Machine-learning estimates, not calculations

Ta on Al's site next to Zn on Al's site in wurtzite AlN was studied in surrogate HSE06 (remark: shallow levels aren't counted), where its location of ε(+1/0) above the valence band edge equals 4.08 eV.

Ag on Si's site next to Sb on Si's site in silicon was studied in ML-estimated HSE06 (remark: shallow levels aren't counted), where its thermodynamic 0/-1 level above the valence band equals 0.79 eV.

A F_O substitution next to substitutional Se on the O sublattice in Hf0.5Zr0.5O2 in hafnia's polar orthorhombic form, with Hf and Zr in alternate (001) planes was studied in surrogate HSE06 (remark: shallow levels aren't counted), where its position of the +3/+1 level above the VBM equals 1.67 eV.

Within ML-HSE06, the Y_Si substitutional defect with one C atom in place of a host Si atom as its nearest neighbour in 4H-SiC (space group P63mc) (remark: shallow levels aren't counted) is found to have a transition level above valence band (+1/0) of 0.26 eV.

Within ML-estimated HSE06, an extra, interstitial copper atom beside phosphorus replacing an oxygen atom in monoclinic HfO2 (remark: shallow levels aren't counted) is found to have a E(+4/+1) − E_VBM of 2.01 eV.

Mn in place of one Ga atom beside Br on the As site in zinc-blende GaAs was studied in estimated HSE06 (remark: shallow levels aren't counted), where its transition level for +1/-1 relative to the VBM equals 1.27 eV.

Within surrogate HSE06, As on the O sublattice with a single Na atom replacing Zr as its nearest neighbour in zircon, ZrSiO4 (remark: shallow levels aren't counted) is found to have a ε(+1/0) − E_V of 2.21 eV.

The Lu_W substitutional defect directly beside one Te atom in place of a host Se atom in 2H-WSe2 was studied in ML-HSE06 (remark: shallow levels aren't counted), where its energy of the -1/-2 transition above the valence band top equals 0.76 eV.

Nb at a site normally held by Si and interstitial O side by side in alpha-quartz SiO2 (space group P3221) was studied in surrogate HSE06 (remark: shallow levels aren't counted), where its transition level above valence band (-1/-2) equals 7.45 eV.

Within ML-estimated HSE06, O substituting for Ge next to a N interstitial in SiGe, ordered as zinc blende (the real alloy is random) (remark: shallow levels aren't counted) is found to have a ε(+1/0) referenced to the valence band edge of 0.6 eV.

Within estimated HSE06, the nearest-neighbour configuration of a single In vacancy and Ca occupying one In site in InGaZnO4 (space group P2/m) (an ordered alloy) (remark: shallow levels aren't counted) is found to have a transition level above valence band (-3/-4) of 2.09 eV.

In occupying one Al site with a single In atom replacing Al as its nearest neighbour in α-Al2O3 was studied in ML-HSE06 (remark: shallow levels aren't counted), where its energy of the 0/-2 transition above the valence band top equals 7.53 eV.

Substitutional Ti on the B sublattice paired with a Cl interstitial in bulk hexagonal BN was studied in surrogate HSE06 (remark: shallow levels aren't counted), where its +1/0 charge-state transition energy above the VBM equals 2.59 eV.

Within ML-HSE06, substitutional Mg on the Sn site directly beside C substituting for Sn in rutile SnO2 (space group P42/mnm) (remark: shallow levels aren't counted) is found to have a transition level for 0/-1 relative to the VBM of 1.26 eV.

Within surrogate DFT-HSE06, interstitial H next to interstitial vanadium (V, which isn't a vacancy) in β-Ga2O3 (space group C2/m) (remark: shallow levels aren't counted) is found to have a (+4/+3) defect level above the top of the valence band of 1.64 eV.

The Ga_O-N_O complex in MgO (space group Fm-3m) was studied in ML-HSE06 (remark: shallow levels aren't counted), where its +4/+2 level, VBM-referenced equals 1.64 eV.

As on In's site next to As on In's site in zinc-blende InP was studied in ML-estimated HSE06 (remark: shallow levels aren't counted), where its E(+1/0) − E_VBM equals 0.91 eV.

Within estimated HSE06, substitutional Si on the In site immediately neighbouring the S-on-O substitution in bixbyite In2O3 (remark: shallow levels aren't counted) is found to have a +5/+3 thermodynamic level (from VBM) of 0.81 eV.

Within ML-HSE06, a complex of strontium replacing a gallium atom and an extra, interstitial nickel atom in zinc-blende GaSb (remark: shallow levels aren't counted) is found to have a ε(0/-1) above the valence band maximum of 0.13 eV.

Within ML-HSE06, a nearest-neighbor pair of magnesium on the germanium site and calcium in place of one germanium atom in rutile GeO2 (space group P42/mnm) (remark: shallow levels aren't counted) is found to have a ε(+1/0) − E_V of 0.23 eV.

The In_Hf-Ni_i complex in zircon-type HfSiO4 was studied in estimated HSE06 (remark: shallow levels aren't counted), where its (-1/-3) level measured from the valence band maximum equals 6.86 eV.

Within surrogate HSE06, the first-neighbour pair formed by La occupying one Y site and Zn at a site normally held by Y in cubic Y2O3 (space group Ia-3) (remark: shallow levels aren't counted) is found to have a -1/-3 thermodynamic level (from VBM) of 5.35 eV.

The N_As-Se_As pair in zinc-blende BAs was studied in surrogate HSE06 (remark: shallow levels aren't counted), where its ε(+1/0) referenced to the valence band edge equals 1.12 eV.

Interstitial F next to the Zr monovacancy in m-ZrO2 was studied in ML-estimated HSE06 (remark: shallow levels aren't counted), where its transition level above valence band (-3/-5) equals 2.71 eV.